| formula | space group | theory | remark | result |
|---|---|---|---|---|
| Na₂Lu₂TiSe₆ | C2/m, monoclinic | ML-r²SCAN | - | CBM effective mass 1.55 m0 |
| Cs₄AgNi₂AuO₈ | Cm, monoclinic | ML-r2SCAN+U | without LO-TO splitting | highest Γ-point phonon frequency 750 cm-1 |